formula, space group, case, theory, vacancy-induced change in total magnetic moment [μB]
RbScGeTe3, #11, neutral vacancy on the scandium sublattice, ML-r2SCAN+rVV10, 0.211
Y2As4H5Ru6N5, #174, neutral vacancy on the hydrogen sublattice, ML-r2SCAN+rVV10, 0.032